# Learned estimates of DFT results for real and hypothetical materials

We ran ML-r2SCAN on Li4Ga3Ti3O12Br (P-43n) and found that its polaron binding energy for electrons is 288 meV. When Al₂Au (No. 59) is calculated with ML-r2SCAN, the interband part of Im ε(ω) at a photon energy of 1 eV is 20.3.